Estimated by a model fitted to DFT

R-3m LiPb(10-11) on Fm-3m RbBr(100)
functional: ML-predicted r2SCAN+rVV10
remark: this method failed a lab check: work of separation
work of separation: 0.3 J/m²

Pnnm PtGe2(010) on I4mm Pb2ZrTiO6(110) [perovskite (100)]
functional: ML-predicted r2SCAN+rVV10
remark: this method failed a lab check: work of separation
work of separation: 1.2 J/m²

orthorhombic Pd₇Se₄ (010)/D0a Cu₃Al (001) interface
functional: ML-predicted r2SCAN+rVV10
work of separation: 2.53 J/m²

R-3m KErS2(10-14) on I-42d CuGaTe2(110)
functional: ML-predicted r2SCAN+rVV10
work of separation: 0.47 J/m²

A15 Nb₃Te (111)/A15 Nb₃Au (111) interface
functional: ML-predicted r2SCAN+rVV10
work of separation: 4.63 J/m²

Y-terminated YB₂ (0001) (aluminium diboride type) with a Ba (110) overlayer
functional: ML-predicted r2SCAN+rVV10
remark: this method has passed no lab check, and failed one on pairs that react
work of separation: 1.14 J/m²

h-YInO₃ (101̄0)/post-perovskite CaPtO₃ (011) interface
functional: ML-predicted r2SCAN+rVV10
work of separation: 1.46 J/m²

tetragonal Nb₄N₅ (100)/tetragonal Sr₄As₂O (101) interface
functional: ML-predicted r2SCAN+rVV10
remark: this method failed a lab check: work of separation
work of separation: 1.16 J/m²

Pm-3m Sr3SnO(110) on Pnnm PtGe2(110)
functional: ML-predicted r2SCAN+rVV10
work of separation: 1.46 J/m²

I4/mmm NbGa3(001) on P-3m1 Sb2Te(0001)
functional: ML-predicted r2SCAN+rVV10
work of separation: 1.21 J/m²

rhombohedral NiCl₂ (0001)/hexagonal K₃Sb (0001) interface
functional: ML-predicted r2SCAN+rVV10
work of separation: 0.33 J/m²

TiAl3-type NbGa₃ (101)/γ-Ni (110) interface
functional: ML-predicted r2SCAN+rVV10
work of separation: 4.21 J/m²

I4/mmm Mn2Au(001) on P63/mmc Zr(0001)
functional: ML-predicted r2SCAN+rVV10
work of separation: 3.51 J/m²

Cmcm NbB(111) on I-42d CuInS2(101)
functional: ML-predicted r2SCAN+rVV10
remark: this method failed a lab check: work of separation
work of separation: 1.92 J/m²

tetragonal SnO₂ (100)/cubic Rb₂O (111) interface
functional: ML-predicted r2SCAN+rVV10
work of separation: 0.77 J/m²

CsCl-type VTc (100)/β-DyH₂ (110) interface
functional: ML-predicted r2SCAN+rVV10
work of separation: 2.68 J/m²

I4/mmm NbGa3(001) on Pnma CaMnO3(010)
functional: ML-predicted r2SCAN+rVV10
remark: this method failed a lab check: work of separation
work of separation: 2.74 J/m²

bct In (110)/cubic HfW₂ (111) interface
functional: ML-predicted r2SCAN+rVV10
work of separation: 3.73 J/m²

orthorhombic Ba₃P₄ (010)/tetragonal CsAgO (110) interface
functional: ML-predicted r2SCAN+rVV10
work of separation: 0.79 J/m²

tetragonal MnIr (101)/3C-Ag (111) interface
functional: ML-predicted r2SCAN+rVV10
work of separation: 2.73 J/m²

tetragonal FePt (100)/TaN (101̄1) [P6̄2m] interface
functional: ML-predicted r2SCAN+rVV10
work of separation: 3.38 J/m²

trigonal V₆C₅ (0001)/cubic RuTe₂ (111) interface
functional: ML-predicted r2SCAN+rVV10
remark: this method failed a lab check: work of separation
work of separation: 2.8 J/m²

trigonal Ta₂C (011̄1)/orthorhombic NbB (010) interface
functional: ML-predicted r2SCAN+rVV10
work of separation: 4.15 J/m²

CuAu-I-type MnPt (110)/tetragonal MnIr (110) interface
functional: ML-predicted r2SCAN+rVV10
work of separation: 4.84 J/m²

I4/mmm Ba4As2O(001) on Pm-3m RbAu(100)
functional: ML-predicted r2SCAN+rVV10
work of separation: 0.56 J/m²

ZnF₂ (100) (rutile type) with a Cu₃Au (111) overlayer
functional: ML-predicted r2SCAN+rVV10
remark: this method has passed no lab check, and failed one on pairs that react
work of separation: 0.6 J/m²

orthorhombic LaRh (010)/cubic ZrN (100) interface
functional: ML-predicted r2SCAN+rVV10
work of separation: 1.6 J/m²

hexagonal YCu₅ (0001)/orthorhombic YF₃ (010) interface
functional: ML-predicted r2SCAN+rVV10
remark: this method failed a lab check: work of separation
work of separation: 0.73 J/m²

rock-salt NbN (100)/orthorhombic CuSe₂ (101) interface
functional: ML-predicted r2SCAN+rVV10
work of separation: 1.66 J/m²

Pnma SrCaSi(100) on P42/mnm MgTa2O6(100)
functional: ML-predicted r2SCAN+rVV10
work of separation: 1.12 J/m²

P21/c Pd7Se2(10-1) on Fd-3m LaRu2(100)
functional: ML-predicted r2SCAN+rVV10
work of separation: 3.5 J/m²

face-centered cubic Al (111)/hexagonal LaGa₂ (0001) interface
functional: ML-predicted r2SCAN+rVV10
work of separation: 2.12 J/m²